Estimates for ideal, clean interfaces

Crystal  Functional  Remark  Ideal work of separation (W_sep) [J/m^2]
orthorhombic Nb5B6(010) on scheelite CaWO4(101)  ML-r²SCAN+rVV10  this method failed a lab check: work of separation  1.45
brownmillerite Ba2In2O5(100) on orthorhombic SiSe2(110)  ML-r²SCAN+rVV10  -  0.52
P-3m1 CaCd2P2(0001) on Fm-3m Rb2O(111)  ML-r²SCAN+rVV10  -  0.58
cubic TbHg(110) on cubic K2Pt(111)  ML-r²SCAN+rVV10  this method failed a lab check: work of separation  1.09
bcc Mo(110) on bcc Li(100)  ML-r²SCAN+rVV10  -  2.02
P-3m1 Zr5Te6(10-11) on Fm-3m ThGe(100)  ML-r²SCAN+rVV10  -  0.89
fcc Co(110) on monoclinic SrBi2O4(100)  ML-r²SCAN+rVV10  this method failed a lab check: work of separation  1.22
Fm-3m Li2S(111) on Fm-3m Li2Te(111)  ML-r²SCAN+rVV10  -  0.36
hexagonal PtSn(10-10) on cubic LaRh2(100)  ML-r²SCAN+rVV10  -  3.01
Fm-3m Ag(100) on Pnma SrCaSi(001)  ML-r²SCAN+rVV10  this method failed a lab check: work of separation  1.4
monoclinic HfTe3(001) on CrB-type NiB(111)  ML-r²SCAN+rVV10  -  0.75
Pm-3n V3Sb(111) on P-3m1 Zr5Te6(10-10)  ML-r²SCAN+rVV10  -  2.5
Fm-3m Pd(111) on P63/mmc Nb2AlC(0001)  ML-r²SCAN+rVV10  -  5.53
F-43m SiGe(110) on C2/m Sb2AsS2(20-1)  ML-r²SCAN+rVV10  -  0.82
cubic Cu3VS4(100) on tetragonal WO3(001)  ML-r²SCAN+rVV10  -  0.54
cubic ScB12(110) on CsCl-type NdCd(110)  ML-r²SCAN+rVV10  -  3.33